# Machine-learning estimates for real and hypothetical materials

ML-r²SCAN predicts that the (10-11) surface of V3Mn3Si2 in R32 has an E_ads(H) from r2SCAN of -1.0 eV.